Surrogate-model predictions

Within estimated r2SCAN, interstitial arsenic diffusion in CaF2 in Fm-3m (fluorite-type, charge +1) is found to have a migration barrier of 1.12 eV.

Within ML-predicted r2SCAN, Ni atom at an interstitial site with charge +1 in AlAs (zinc-blende) is found to have a migration barrier of 0.32 eV.

Cl migration by the vacancy mechanism in BeO in P63mc (wurtzite, on O's site, paired with a vacancy of O, charge +3) was studied in ML-estimated HSE06, where its hopping barrier for long-range diffusion equals 2.73 eV.

Within estimated r2SCAN, diffusing Ag interstitials, q = +2 in hexagonal La2O3 is found to have a hopping barrier for long-range diffusion of 1.12 eV.